Approximate values from a learned model for possibly hypothetical materials (not simulated directly)

ML-r²SCAN run on HfNiCuAl (P63mc) finished: compression modulus = 157 GPa
ML-r²SCAN+rVV10 run on amorphous Te-Sb-As (39 at.% Sb and 21 at.% As, balance Te) (remark: a learned potential made the glass) finished: Young modulus = 24 GPa
ML-r²SCAN run on LaCo2AlC (P4/mmm) finished: compression modulus = 123 GPa
ML-r²SCAN+rVV10 with HSE06 band edges run on tetragonal ZrO2 (001)/Ba2MgWO6 (100) heterointerface finished: VBO (ZrO2 relative to Ba2MgWO6) = -0.9 eV
ML-r²SCAN with HSE06 band edges run on pyrite-type SiN2, P incorporated on the N sublattice (P(N)) (remark: further charges may be stable) finished: ε(0/+) − Ev = 0.7 eV
ML-r²SCAN+rVV10 run on LaSeBr (Pnma) finished: enthalpy of formation = -2.4 eV per atom
ML-r²SCAN+rVV10 run on 2L-Mg(OH)2 (remark: this method failed a lab check) finished: W_sep = 0.55 J/m²
ML-r²SCAN run on (Nb,Ga)Ox-inserted amorphous SiO2/HfO2 (inserted cations: 75% Nb, 25% Ga) (remark: a learned potential made the glass; this method failed a lab check; the HfO2 is largely crystalline) finished: threshold voltage shift = -0.09 V